Neural-network predictions for possibly hypothetical materials (not simulated directly):

At the ML-r²SCAN shifted to the HSE06 gap level, K$_4$Tl$_6$Ni$_5$F$_{20}$ (#160) shows an ideal solar cell efficiency for a 0.5 μm thick absorber with direct absorption only of 0.1 %.

At the ML-r2SCAN level, Ga$_2$Pd$_3$PtAs$_4$ (#115) shows an unscreened plasma energy of the conduction electrons of 4.33 eV.

According to ML-HSE06, Si$_4$Ni$_3$Ge$_2$O$_{15}$ (#1) has a density of 4.21 g/cm³.

At the ML-r2SCAN level, YZr3Cr2Ge3C (Cmmm) shows a largest magnetic moment from the spin density integrated over an atomic sphere of 2.35 μ_B.